ML estimates for materials that may not exist

compound  symmetry  system  functional  specific surface energy [J m⁻²]
rhombohedral Se$_2$TlTm  R$\bar{3}$m  (10$\bar{1}$4) surface  ML-r2SCAN+rVV10  0.49
monoclinic F$_4$Ti  P2$_1$/c  (100) surface  ML-r2SCAN+rVV10  0.17
tetragonal Ga$_2$S$_2$Se  I4$_1$md  (110) surface  ML-r²SCAN  0.52
Bi2MoO6  Fmm2  (001) surface  ML-r²SCAN  0.51
monoclinic Cu$_2$Te$_5$  C2/m  (010) surface  ML-r²SCAN  0.19
monoclinic CoIr$_2$Ni$_4$  C2/m  (11$\bar{2}$) surface  ML-r²SCAN  2.18
trigonal SSbTe  P$\bar{3}$m1  (01$\bar{1}$1) surface  ML-r2SCAN+D4  0.20
monoclinic Fe$_2$O$_{12}$Si$_3$Sr$_3$  C2/m  (11$\bar{2}$) surface  ML-r2SCAN+U  1.03
tetragonal AlGa$_2$Te  P4/mmm  (001) surface  ML-r2SCAN+rVV10  0.35
RbCoF4·2H2O  C2/c  (10-1) surface  ML-r2SCAN+U  0.23
Sc8Co2Ru  C2/m  (100) surface  ML-r2SCAN+rVV10  1.41
monoclinic Cd$_3$Te$_8$Zn$_5$  P2/c  (001) surface  ML-r2SCAN+rVV10  0.38
monoclinic GaO$_4$ScTi$_2$  C2/m  (10$\bar{1}$) surface  ML-r²SCAN  0.84
CrCeSbO$_{6}$ (10$\bar{1}$0) surface  P$\bar{3}$1c  -  ML-r²SCAN  1.31
monoclinic Cd$_5$F$_{16}$LaNaRb$_2$  P2$_1$  (011) surface  ML-r²SCAN  0.48
tetragonal Au$_5$InMg$_4$  P4/mmm  (001) surface  ML-DFT-LDA  0.98